Within ML-r2SCAN, InPt on amorphous HfO2 (remark: a learned potential made the glass) is found to have a work per unit area to separate the interface without relaxation of 0.90 J m⁻².
Within ML-r2SCAN, HfSiO$_4$ with a PtTl metal gate (remark: a learned potential made the glass) is found to have a work per unit area to separate the interface without relaxation of 0.27 J m⁻².
HfO$_2$ with a CaNb metal gate, with 7 interfacial O atoms per nm² was studied in ML-r2SCAN (remark: a learned potential made the glass), where its work per unit area to separate the interface without relaxation equals 2.99 J m⁻².
Within ML-r2SCAN, HfSiO$_4$ with a crystalline Ru$_3$Rh metal gate (remark: a learned potential made the glass) is found to have a work per unit area to separate the interface without relaxation of 0.86 J m⁻².
HfO$_2$ with a crystalline HfMoRe$_2$ metal gate was studied in ML-r2SCAN (remark: a learned potential made the glass), where its work per unit area to separate the interface without relaxation equals 3.54 J m⁻².
crystalline W3Al on amorphous Al2O3 was studied in ML-r2SCAN (remark: a learned potential made the glass), where its work per unit area to separate the interface without relaxation equals 2.42 J m⁻².
Within ML-r2SCAN, ZrO$_2$ with a VW metal gate, with 2 interfacial O atoms per nm² (remark: a learned potential made the glass) is found to have a work per unit area to separate the interface without relaxation of 3.62 J m⁻².
Within ML-r2SCAN, HfO$_2$ with a crystalline Mo$_3$Co metal gate (remark: a learned potential made the glass) is found to have a work per unit area to separate the interface without relaxation of 2.69 J m⁻².
Within ML-r2SCAN, HfO$_2$ with an Ir$_3$Sb metal gate (remark: a learned potential made the glass) is found to have a work per unit area to separate the interface without relaxation of 0.63 J m⁻².
crystalline Mo3Sr on amorphous ZrO2 was studied in ML-r2SCAN (remark: a learned potential made the glass), where its work per unit area to separate the interface without relaxation equals 3.33 J m⁻².
HfO$_2$ with a HfPb metal gate was studied in ML-r2SCAN (remark: a learned potential made the glass), where its work per unit area to separate the interface without relaxation equals 1.51 J m⁻².
ZrO$_2$ with a Ca$_3$Mo metal gate was studied in ML-r2SCAN (remark: a learned potential made the glass), where its work per unit area to separate the interface without relaxation equals 3.43 J m⁻².
Within ML-r2SCAN, SiO$_2$ with an AgTi metal gate (remark: a learned potential made the glass) is found to have a work per unit area to separate the interface without relaxation of 0.68 J m⁻².
Al$_2$O$_3$ with an AlLu metal gate, with 7 interfacial O atoms per nm² was studied in ML-r2SCAN (remark: a learned potential made the glass), where its work per unit area to separate the interface without relaxation equals 2.93 J m⁻².
Within ML-r2SCAN, Al$_2$O$_3$ with a Sn$_3$Cu metal gate (remark: a learned potential made the glass) is found to have a work per unit area to separate the interface without relaxation of 0.37 J m⁻².
Within ML-r2SCAN, ZrO$_2$ with a crystalline Hf$_3$TaN$_4$ metal gate (remark: a learned potential made the glass) is found to have a work per unit area to separate the interface without relaxation of 1.61 J m⁻².
ZrO$_2$ with a Ru$_3$Cr metal gate was studied in ML-r2SCAN (remark: a learned potential made the glass), where its work per unit area to separate the interface without relaxation equals 2.33 J m⁻².
Nb3Ba on amorphous Al2O3 with 2 O/nm² between them was studied in ML-r2SCAN (remark: a learned potential made the glass), where its work per unit area to separate the interface without relaxation equals 2.16 J m⁻².
SiO$_2$ with an Ag$_3$Cr metal gate was studied in ML-r2SCAN (remark: a learned potential made the glass), where its work per unit area to separate the interface without relaxation equals 0.29 J m⁻².
Within ML-r2SCAN, HfO$_2$ with a crystalline RhW metal gate (remark: a learned potential made the glass) is found to have a work per unit area to separate the interface without relaxation of 2.60 J m⁻².
Al$_2$O$_3$ with a crystalline W$_3$Ta metal gate was studied in ML-r2SCAN (remark: a learned potential made the glass), where its work per unit area to separate the interface without relaxation equals 2.79 J m⁻².
Within ML-r2SCAN, Al$_2$O$_3$ with a Sr$_3$Sc metal gate, with 4.5 interfacial O atoms per nm² (remark: a learned potential made the glass) is found to have a work per unit area to separate the interface without relaxation of 2.65 J m⁻².
ZrO$_2$ with a Ta$_3$Sb metal gate, with 7 interfacial O atoms per nm² was studied in ML-r2SCAN (remark: a learned potential made the glass), where its work per unit area to separate the interface without relaxation equals 2.52 J m⁻².
HfO$_2$ with a crystalline Pt$_3$Ga metal gate, with 7 interfacial O atoms per nm² was studied in ML-r2SCAN (remark: a learned potential made the glass), where its work per unit area to separate the interface without relaxation equals 2.61 J m⁻².